Rough figures, taken from calculations and perturbed at random

Compound & Symmetry & Case & Functional & Remark & Result \\
\hline
cubic BAs & F-43m & As on B's site next to Be on B's site & approximate HSE06 & - & Eb (neutral pair from neutral constituents, positive if bound) 2 eV \\
diamond-cubic germanium & Fd3̄m & tin–aluminum defect pair (SnGe–AlGe) & approximate HSE06 & - & Eb (Fermi level at the valence band maximum, positive if bound) -0.44 eV \\
wurtzite gallium(III) nitride & P6₃mc & calcium–boron defect pair (CaGa–BGa) & approximate HSE06 & - & Eb ((B(Ga)-Ca(Ga))⁰ from B(Ga)⁰ + Ca(Ga)⁰, positive if bound) 1.11 eV \\
monoclinic hafnium dioxide & P2₁/c & tin–barium defect pair (SnHf–BaHf) & approximate HSE06 & the host may rearrange around Ba_Hf–Sn_Hf(+1); a lower state of Ba_Hf–Sn_Hf(+1) may be missing; the host may rearrange around Ba_Hf(+1); a lower state of Ba_Hf(+1) may be missing & Eb ((Ba(Hf)-Sn(Hf))⁺ from Ba(Hf)⁺ + Sn(Hf)⁰, positive if bound) 0.93 eV \\
indium gallium zinc oxide & P2/m & fluorine–magnesium defect pair (Fᵢ–Mg(Zn)), chemically ordered alloy & approximate HSE06 & Mg_Zn–F_i(+1) can rearrange into a lower defect; Mg_Zn–F_i can rearrange into a lower defect; the host may rearrange around Mg_Zn–F_i(+1); F_i(+1) can rearrange into a lower defect; F_i can rearrange into a lower defect & Eb ((Mg(Zn)-Fᵢ)⁺ from Mg(Zn)⁰ + Fᵢ⁺, positive if bound) 0.12 eV \\
BN & F-43m & C on B's site next to S on N's site & approximate HSE06 & C_B–S_N(-2) can rearrange into a lower defect; C_B–S_N(-2) has rearranged away from the named sites; C_B–S_N can rearrange into a lower defect & Eb ((C(B)-S(N))²⁻ from C(B)⁻ + S(N)⁺ + 2 e⁻, positive if bound) 2.02 eV \\
ZnTe & F-43m & Al on Zn's site next to Cl on Te's site & approximate HSE06 & the host may rearrange around Al_Zn–Cl_Te(0); Al_Zn–Cl_Te can rearrange into a lower defect; the host may rearrange around Cl_Te(-1) & Eb ((Al(Zn)-Cl(Te))⁰ from Al(Zn)⁺ + Cl(Te)⁻, positive if bound) 0.44 eV \\
quartz (silicon dioxide) & P3₂21 & sodium–hafnium defect pair (Naᵢ–Hf(Si)) & approximate HSE06 & - & Eb (neutral pair from neutral constituents, positive if bound) 0.66 eV \\
β-gallia & - & magnesium–carbon defect pair (MgGa–CO) & approximate HSE06 & - & Eb ((C(O)-Mg(Ga))⁰ from C(O)⁺ + Mg(Ga)⁻, positive if bound) 0.3 eV \\
disilicon dinitride oxide & Cmc2₁ & fluorine–boron defect pair (FO–BSi) & approximate HSE06 & - & Eb ((B(Si)-F(O))⁰ from B(Si)⁻ + F(O)⁺, positive if bound) 2.88 eV \\
HfSiO4 & I41/amd & Al on Si's site next to Al on Si's site & approximate HSE06 & - & Eb ((Al(Si)-Al(Si))²⁻ from Al(Si)⁻ + Al(Si)⁻, positive if bound) 0.05 eV \\
2H-tungsten(IV) selenide & - & vacancy–oxygen defect pair (VW–OSe) & approximate HSE06 & - & Eb (Fermi level at the valence band maximum, positive if bound) 0.74 eV \\
rutile (titania) & - & niobium–gallium defect pair (NbTi–GaTi) & approximate HSE06 & sensitive to the host's soft mode & Eb ((Ga(Ti)-Nb(Ti))⁻ from Ga(Ti)⁻ + Nb(Ti)⁰, positive if bound) 0.44 eV \\
ZB gallium(III) arsenide & - & vacancy–sulfur defect pair (VAs–SAs) & approximate HSE06 & S_As–v_As(-1) can rearrange into a lower defect; the host may rearrange around S_As–v_As(-1); S_As–v_As can rearrange into a lower defect; v_As can rearrange into a lower defect & Eb ((S(As)-V(As))⁻ from S(As)⁺ + V(As)⁻ + e⁻, positive if bound) 0.6 eV \\
hafnium zirconate & Pc & hydrogen–yttrium defect pair (Hᵢ–Y(Zr)), chemically ordered alloy & approximate HSE06 & - & Eb (neutral pair from neutral constituents, positive if bound) 4.98 eV \\
monoclinic zirconium oxide & P2₁/c & titanium–carbon defect pair (TiZr–CO) & approximate HSE06 & - & Eb ((C(O)-Ti(Zr))²⁻ from C(O)²⁻ + Ti(Zr)⁰, positive if bound) 0.32 eV \\